| Crystal | Space group | Method | Elastic constant (C13) [GPa] |
|---|---|---|---|
| Ge<sub>2</sub>IrF<sub>8</sub> | P-1 | ML-r2SCAN+U+rVV10 | 15 |
| SrBaO<sub>4</sub> | Pbcm | ML-r2SCAN meta-GGA | 47 |
| BiNi<sub>2</sub>Y<sub>5</sub> | I4/mcm | ML-r2SCAN meta-GGA | 50 |
| CsClF<sub>4</sub> | I4/mcm | ML-r2SCAN meta-GGA | 15 |
| Tb<sub>20</sub>BI<sub>30</sub>N<sub>3</sub> | P-3m1 | ML-r2SCAN+rVV10 | 13 |
| IrNiLi<sub>3</sub> | C2/m | ML-r2SCAN meta-GGA | 23 |
| Hf2RuV3 | P63/mmc | ML-r2SCAN meta-GGA | 138 |
| YMg3Ni8 | R3m | ML-r2SCAN meta-GGA | 85 |
| TiCuSbO<sub>6</sub> | P-31c | ML-r2SCAN meta-GGA | 110 |
| CeGaPd4Pt7 | I4mm | ML-r2SCAN meta-GGA | 175 |
| Pm2InTe4 | Cmcm | ML-r2SCAN+rVV10 | 31 |
| PtAg<sub>2</sub>NiGaAl | P4/nmm | ML-r2SCAN meta-GGA | 119 |
| Rh<sub>2</sub>YLaB<sub>2</sub>N<sub>2</sub> | P4mm | ML-r2SCAN+rVV10 | 137 |
| CuPt<sub>5</sub>Ca<sub>4</sub> | P4/mmm | ML-r2SCAN meta-GGA | 74 |
| Rh<sub>2</sub>PdNb | R-3m | ML-r2SCAN meta-GGA | 164 |
| HfCoRh2 | P4/mmm | ML-r2SCAN+rVV10 | 173 |
| Pa<sub>5</sub>TeS<sub>5</sub> | C2/m | ML-r2SCAN+rVV10 | 59 |
| WRh2Au | I4/mmm | ML-r2SCAN meta-GGA | 212 |
| zirconium chloronitride (ZrNCl) | R-3m | ML-r2SCAN+rVV10 | 19 |
| SnPtNi<sub>2</sub> | P4/mmm | ML-r2SCAN meta-GGA | 156 |
| Mg<sub>4</sub>Si<sub>2</sub>SnGeAs<sub>8</sub> | I-4 | ML-r2SCAN meta-GGA | 47 |
| Ba4(BO3)2(O2) | P-1 | ML-r2SCAN meta-GGA | 43 |
| Dy3O5 | I4 | ML-r2SCAN+U | 97 |
| SrMg<sub>3</sub>P<sub>4</sub>O<sub>14</sub> | P2<sub>1</sub>/c | ML-r2SCAN+U | 56 |